According to ML-r2SCAN+rVV10, amorphous Ge13Sn10Sb77 (remark: a learned potential made the glass) has an elastic modulus of 36 GPa. At the ML-r2SCAN+rVV10 level, amorphous In63Zr17Te20 (remark: a learned potential made the glass) shows an elastic modulus of 46 GPa. According to ML-r2SCAN+rVV10, a-Mg–Al–Se (39 at.% Mg, 31 at.% Al and 30 at.% Se) (remark: a learned potential made the glass) has an elastic modulus of 61 GPa. At the ML-r2SCAN+rVV10 level, a-SiKBNaO<sub>x</sub> (Si:K:B:Na = 52:24:21:3) (remark: a learned potential made the glass) shows an elastic modulus of 35 GPa. According to ML-r²SCAN, Ti–W–B amorphous alloy (81 at.% Ti, 4 at.% W and 15 at.% B) (remark: a learned potential made the glass; the modulus is about 15% above a fully relaxed glass's) has an elastic modulus of 113 GPa. According to ML-r2SCAN+rVV10, a-TaTiSiO<sub>x</sub> (Ta:Ti:Si = 45:45:10) (remark: a learned potential made the glass) has an elastic modulus of 96 GPa. According to ML-r2SCAN+rVV10, a-Ge–Te–S (31 at.% Ge, 14 at.% Te and 55 at.% S) (remark: a learned potential made the glass) has an elastic modulus of 17 GPa. At the ML-r2SCAN+rVV10 level, amorphous indium tin zinc oxide (In<sub>0.53</sub>Sn<sub>0.3</sub>Zn<sub>0.17</sub>O<sub>1.565</sub>) (remark: a learned potential made the glass) shows an elastic modulus of 112 GPa.